Machine-learning estimates (not calculations):

According to ML-r²SCAN with hybrid band edges, an amorphous N₂O₃/4H-SiC stack (remark: a learned potential made the glass; this method failed a lab check) has a conduction band offset ΔE_c (positive if lower in 4H-SiC) of 2.06 eV.
According to ML-r²SCAN with hybrid band edges, an amorphous Pr₂O₃/single-layer MoS₂ stack (remark: a learned potential made the glass; this method failed a lab check; 4f levels left out) has a conduction band offset ΔE_c (positive if lower in MoS₂) of 3.48 eV.
According to ML-r²SCAN with hybrid band edges, amorphous Ho2Si2O7 on GaN (remark: a learned potential made the glass; this method failed a lab check; 4f levels left out) has a conduction band offset ΔE_c (positive if lower in GaN) of 2.79 eV.
According to ML-r²SCAN with hybrid band edges, an amorphous CaO/Si stack (remark: a learned potential made the glass; this method failed a lab check) has a conduction band offset ΔE_c (positive if lower in Si) of 1.05 eV.
According to ML-r²SCAN with hybrid band edges, amorphous Zr0.6Ga0.4O1.8 on InP (remark: a learned potential made the glass; this method failed a lab check) has a conduction band offset ΔE_c (positive if lower in InP) of 2.02 eV.
According to ML-r²SCAN with hybrid band edges, amorphous Mg0.8Lu0.2O1.1 on Si (remark: a learned potential made the glass; this method failed a lab check) has a conduction band offset ΔE_c (positive if lower in Si) of 1.47 eV.
At the ML-r²SCAN with hybrid band edges, after melting in r²SCAN level, an amorphous HfO₂/SiGe stack (remark: this method failed a lab check) shows a conduction band offset ΔE_c (positive if lower in SiGe) of 2.03 eV.
According to ML-r²SCAN with hybrid band edges, an amorphous Ga₀.₇Y₀.₃O₁.₅/Ge stack (remark: a learned potential made the glass; this method failed a lab check) has a conduction band offset ΔE_c (positive if lower in Ge) of 1.09 eV.
At the ML-r²SCAN with hybrid band edges level, an amorphous Lu₂Sr₂O₅/SiGe stack (remark: a learned potential made the glass; this method failed a lab check) shows a conduction band offset ΔE_c (positive if lower in SiGe) of 1.76 eV.
According to ML-r²SCAN with hybrid band edges, amorphous Si2Ta2O9 on monolayer WS2 (remark: a learned potential made the glass; this method failed a lab check) has a conduction band offset ΔE_c (positive if lower in WS₂) of 0.99 eV.
According to ML-r²SCAN with hybrid band edges, an amorphous Al₂Ba₂O₅/InSb stack (remark: a learned potential made the glass; this method failed a lab check) has a conduction band offset ΔE_c (positive if lower in InSb) of 3.11 eV.
At the ML-r²SCAN with hybrid band edges level, an amorphous P₂Hf₂O₉/GaN stack (remark: a learned potential made the glass; this method failed a lab check) shows a conduction band offset ΔE_c (positive if lower in GaN) of 3.38 eV.
At the ML-r²SCAN with hybrid band edges level, an amorphous In₀.₆Be₀.₄O₁.₃/4H-SiC stack (remark: a learned potential made the glass; this method failed a lab check) shows a conduction band offset ΔE_c (positive if lower in 4H-SiC) of -1.75 eV.
According to ML-r²SCAN with hybrid band edges, an amorphous Si₀.₉P₀.₁O₁.₇₆N₀.₂/InP stack (remark: a learned potential made the glass; this method failed a lab check) has a conduction band offset ΔE_c (positive if lower in InP) of 4.35 eV.
At the ML-r²SCAN with hybrid band edges level, amorphous Al0.8Ge0.2O1.16N0.29 on GaN (remark: a learned potential made the glass; this method failed a lab check) shows a conduction band offset ΔE_c (positive if lower in GaN) of 1.79 eV.
At the ML-r²SCAN with hybrid band edges level, an amorphous P₀.₉Si₀.₁O₂.₄₅/4H-SiC stack (remark: a learned potential made the glass; this method failed a lab check) shows a conduction band offset ΔE_c (positive if lower in 4H-SiC) of 4.67 eV.
At the ML-r²SCAN with hybrid band edges level, an amorphous Sc₀.₈Ta₀.₂O₁.₇/single-layer MoS₂ stack (remark: a learned potential made the glass; this method failed a lab check) shows a conduction band offset ΔE_c (positive if lower in MoS₂) of 2.35 eV.
At the ML-r²SCAN with hybrid band edges level, an amorphous Hf₂Lu₂O₇/InSb stack (remark: a learned potential made the glass; this method failed a lab check) shows a conduction band offset ΔE_c (positive if lower in InSb) of 3.30 eV.
At the ML-r²SCAN with hybrid band edges level, an amorphous Al₀.₆Ta₀.₄O₁.₃₈N₀.₃₅/4H-SiC stack (remark: a learned potential made the glass; this method failed a lab check) shows a conduction band offset ΔE_c (positive if lower in 4H-SiC) of 0.20 eV.
At the ML-r²SCAN with hybrid band edges level, an amorphous Ti₀.₆Ge₀.₄O₂/Ga₂AsSb stack (remark: a learned potential made the glass; this method failed a lab check) shows a conduction band offset ΔE_c (positive if lower in Ga₂AsSb) of 1.47 eV.
At the ML-r²SCAN with hybrid band edges level, an amorphous Ta₀.₈Nd₀.₂O₂.₃/GaSb stack (remark: a learned potential made the glass; this method failed a lab check; 4f levels left out) shows a conduction band offset ΔE_c (positive if lower in GaSb) of 1.54 eV.
According to ML-r²SCAN with hybrid band edges, an amorphous La₀.₈Zr₀.₂O₁.₆/Si₃Ge stack (remark: a learned potential made the glass; this method failed a lab check) has a conduction band offset ΔE_c (positive if lower in Si₃Ge) of 2.08 eV.
At the ML-r²SCAN with hybrid band edges level, an amorphous Ho₀.₇Ti₀.₃O₁.₂N₀.₃/GaN stack (remark: a learned potential made the glass; this method failed a lab check; 4f levels left out) shows a conduction band offset ΔE_c (positive if lower in GaN) of 1.05 eV.
According to ML-r²SCAN with hybrid band edges, an amorphous Hf₀.₈Dy₀.₂O₁.₉/4H-SiC stack (remark: a learned potential made the glass; this method failed a lab check; 4f levels left out) has a conduction band offset ΔE_c (positive if lower in 4H-SiC) of 0.73 eV.